{"formula": "1L-SnSe2/Ag (100)", "xc": "ML-r2SCAN+rVV10 with HSE06 band edges", "remark": "this method failed a lab check", "electron barrier height [eV]": 0.01}
{"formula": "BBe2CuSe4", "sg": "I-42m, #121", "case": "(1 1 0) face, from the bulk band edges", "xc": "ML-HSE06 hybrid DFT", "IP [eV]": 5.75}
{"formula": "InGaP2 (001)/Zr2Pd interface", "xc": "ML-r2SCAN with HSE06 band edges", "remark": "this method failed a lab check", "electron barrier height [eV]": 0.68}
{"formula": "Zr (0001)/Y2O3 (110) interface", "xc": "ML-r2SCAN+rVV10", "remark": "this method failed a lab check", "ideal work of separation [J m⁻²]": 1.75}